Values estimated by a neural network:

spinel ZnSc2Se4 | ML-r2SCAN+D4 | heat of formation: -1.65 eV/atom
Rb2NaIrCl6 (P-3m1) | ML-HSE06 | predicted electronic band gap: 3.55 eV
Cu2CdSiTe2Se2 (Fmm2), Br_Se, growth conditions most conducive to defect formation | ML-r2SCAN+rVV10 with HSE06 band edges (remark: further charges may be stable) | E_form (E_F at midgap): 1.07 eV
face-centered cubic Ag, isolated Mn solute atom | ML-r2SCAN | solution energy relative to the elemental solute: 0.21 eV
Sc4Mg2Zr (Cmmm) | ML-r2SCAN, quasi-harmonic to first order | α_V/3 at room temperature (r2SCAN): 12.1 ×10⁻⁶ K⁻¹
AgTaO3/PbSnO3 on BaZr0.75Sn0.25O3(001) | an ML model of a dielectric-dependent hybrid+SOC (remark: this method failed a lab check) | VBM of AgTaO3 relative to PbSnO3: 0.11 eV
Pu3Sc2Ta5N7 (Pm), neutral V_Sc, Sc-rich regime | ML-r2SCAN | E_f: 3.89 eV
Sr4La2Ti3Mn3P4N8 (P4mm), (102) facet | ML-r2SCAN | work function: 3.12 eV
Zr2TiCu (P4/mmm) | ML-r2SCAN | bulk modulus K: 107 GPa
Lu2RuO5 (P-1) | ML-r2SCAN | shear modulus G: 70 GPa
Re(10-10)–ML arsenene interface | ML-r2SCAN+rVV10 with HSE06 band edges (remark: this method failed a lab check) | barrier height Φ_Bn: 1.01 eV
Zn0.625Mg0.375Te/AlSb on In0.25Al0.75Sb(001) | ML-HSE06+SOC (remark: this method failed a lab check) | CBM of AlSb relative to Zn0.625Mg0.375Te: -0.10 eV
NiHfF6 (Fm-3m) | ML-r2SCAN+U | effective mass of holes: 15.6 m₀
MgTe–Zn0.3125Mg0.6875Te heterointerface, coherently strained to (001)-oriented CdTe | ML-HSE06+SOC (remark: this method failed a lab check) | CBM of Zn0.3125Mg0.6875Te relative to MgTe: -0.26 eV
Na2UBr4Cl2 (C2/m) | ML-r2SCAN+rVV10 | effective mass of holes: 13.0 m₀
Sr2Hf2In3Au8 (Amm2) | ML-r2SCAN | plasma frequency: 3.36 eV
Sc10Sn3B9C11 (Fmm2), (001) facet | ML-r2SCAN | work function: 4.78 eV
Ni7Zn (Fm-3m) | ML-r2SCAN | direction-averaged coefficient of linear thermal expansion (CLTE) at room temperature: 11.8 ×10⁻⁶ K⁻¹
La14Sn2Sb3S13 (P4/mmm) | ML-r2SCAN+rVV10 (remark: without LO-TO splitting) | top zone-centre optical mode: 265 cm^-1
a-Dy2Ge2O7/ML MoTe2 | ML-r2SCAN with hybrid band edges (remark: a learned potential made the glass; this method failed a lab check; 4f levels left out) | conduction-edge offset (Dy2Ge2O7 relative to MoTe2): 1.29 eV
In0.4375Ga0.5625P/GaAs0.4375Sb0.5625 on InP(001) | ML-HSE06+SOC (remark: this method failed a lab check) | VBM of In0.4375Ga0.5625P relative to GaAs0.4375Sb0.5625: -0.66 eV
HfS2 (Fd-3m), vanadium incorporated on the Hf sublattice | ML-r2SCAN with HSE06 band edges (remark: further charges may be stable) | (0/+) defect level above the top of the valence band: 0.52 eV
AlGaSb2(110) with a FeCo2Si overlayer | ML-r2SCAN with HSE06 band edges (remark: this method failed a lab check) | barrier height Φ_Bn: 0.33 eV
LaS(100) on CaMg2As2(0001) | ML-r2SCAN+rVV10 (remark: this method failed a lab check) | work of separation: 0.86 J/m²